ML estimates for known or invented materials.

ML-r2SCAN+U gives Ca<sub>6</sub>Ni<sub>5</sub>O<sub>15</sub> [P2<sub>1</sub>] a shear modulus of 58 GPa.
ML-r2SCAN predicts that Sr<sub>2</sub>PbO<sub>3</sub> [P-1] has a shear modulus of 25 GPa.
ML-r2SCAN predicts that Hf<sub>4</sub>Sc<sub>16</sub>CuC<sub>8</sub>N<sub>2</sub> [Cm] has a shear modulus of 62 GPa.
ML-r2SCAN predicts that strontium hexafluorosilicate [C2/c] has a shear modulus of 26 GPa.